Output of a DFT surrogate for real and hypothetical materials (not calculations):

| Formula | Method | Remark | Formation energy per atom [eV atom⁻¹] |
|---|---|---|---|
| ZrO2-La2O3-SiO2 glass (molar ratio 72.5:9.9:17.6) | ML-r2SCAN+rVV10 | a learned potential made the glass | -3.59 |
| HfO2-SrO-Sc2O3 glass (molar ratio 59.7:29.8:10.5) | ML-r2SCAN+rVV10 | a learned potential made the glass | -3.66 |
| Ta2O5-Nb2O5-HfO2-GeO2 glass (molar ratio 23.5:23.5:35.3:17.6) | ML-r2SCAN+rVV10 | a learned potential made the glass | -2.96 |
| Si0.52C0.13H0.35 glass (ρ = 2.514 g/cm³) | ML-r2SCAN+rVV10 | a learned potential made the glass | 0.21 |
| C81Hf13N6 glass (ρ = 2.710 g/cm³) | ML-r2SCAN+rVV10 | a learned potential made the glass | 0.28 |
| As42Se35Hf14Ge9 glass | ML-r2SCAN+rVV10 | a learned potential made the glass | -0.38 |
| amorphous B61La39 at 2.437 g/cm³ | ML-r2SCAN+rVV10 | a learned potential made the glass | -0.13 |
| Zr49Ni27Sn13Cu11 glass | ML-DFT (r2SCAN) | a learned potential made the glass | -0.27 |
| SnO2-In2O3-WO3 glass (molar ratio 55.1:19.8:25.1) | ML-r2SCAN+rVV10 | a learned potential made the glass | -1.88 |
| Ge51Se36Te13 glass | ML-r2SCAN+rVV10 | a learned potential made the glass | -0.06 |
| Sb54S33Ge13 glass | ML-r2SCAN+rVV10 | a learned potential made the glass | -0.05 |
| Ta2O5-Y2O3-SiO2 glass (molar ratio 44.5:23.5:31.9) | ML-r2SCAN+rVV10 | a learned potential made the glass | -3.25 |